Learned estimates of DFT results for real and hypothetical materials (not simulated directly)

According to ML-r2SCAN+rVV10, Na5CaBi4 (C2/m) has an optical reflectivity R at 550 nm of 37.2 %.

According to ML-DFT (r2SCAN), SrYPd2 (Amm2) has an optical reflectivity R at 550 nm of 50.5 %.

At the ML-DFT (r2SCAN) level, YCu5 (P6/mmm) shows an optical reflectivity R at 550 nm of 58.7 %.

At the ML-DFT (r2SCAN) level, ScTiRh4 (F-43m) shows an optical reflectivity R at 550 nm of 67.9 %.

At the ML-DFT (r2SCAN) level, Ag2Ga6Al (P-6m2) shows an optical reflectivity R at 550 nm of 89.1 %.

According to ML-DFT (r2SCAN), YbAl16In13 (I-43m) has an optical reflectivity R at 550 nm of 85.5 %.

At the ML-DFT (r2SCAN) level, Co2NbIn (Fm-3m) shows an optical reflectivity R at 550 nm of 58.0 %.

According to ML-DFT (r2SCAN), Sr5Pd4Au (P4/mbm) has an optical reflectivity R at 550 nm of 56.1 %.